Neural-network predictions for real and hypothetical materials (not calculations):

formula  symmetry  case  method  defect formation energy [eV]
Mg3Si4NiIr8  P-6m2, no. 187  neutral Si monovacancy, Si-rich limit  ML-r2SCAN  3.31
Cu3NSe4  I-42m, no. 121  neutral N monovacancy, N-rich limit  ML-r2SCAN  0.42
Ti8Al3  C2/m  neutral Al vacancy, Al-rich  ML-r2SCAN  3.38
uranium tin nitride (U5Sn2N3)  P6_3/mmc, no. 194  neutral N monovacancy, N-rich limit  ML-r2SCAN  3.82
vanadium iron cobalt oxide (VFe3Co4O12)  Im-3, no. 204  neutral vanadium monovacancy, V-rich limit  ML-r2SCAN+U  8.76
lead oxide (PbO)  P4/nmm, no. 129  neutral O monovacancy, O-rich limit  ML-r2SCAN+rVV10  3.79
SrLu4O7  C2/c  neutral O vacancy, O-rich  ML-r2SCAN  6.70
LiAlPb2(BO3)4  R-3  neutral O vacancy, O-rich  ML-r2SCAN  2.50
magnesium bismuth oxide (MgBi10O16)  Cm, no. 8  neutral O monovacancy, O-rich limit  ML-r2SCAN  2.93
lead beryllium hafnium oxide (PbBe4HfO7)  P6_3mc, no. 186  neutral O monovacancy, O-rich limit  ML-r2SCAN  6.76
Cr2AlB  P63/mmc  neutral Al vacancy, Al-rich  ML-r2SCAN  2.73
AgMgAuHfO4  Pmma, no. 51  neutral Mg monovacancy, Mg-rich limit  ML-r2SCAN  7.62